Surrogate-model predictions

the trinickel boride (001) (Pnma)/Nb2B3(010) (Cmcm) interface was studied in ML-estimated r2SCAN+rVV10, where its work of separation W_sep equals 5.12 J m-2.

Within ML-estimated r2SCAN+rVV10, the TmMg(110) (Pm-3m)/titanium disulfide (0001) (P-3m1) interface (remark: this method failed a lab check: work of separation) is found to have a work of separation W_sep of 2.58 J m-2.